Surrogate-model predictions for materials that may not exist.

Crystal, Method, Interfacial energy per unit area (γ_int) [J m⁻²]
film of Hf2Cu on Ga2AsSb (001), ML-r²SCAN, -0.08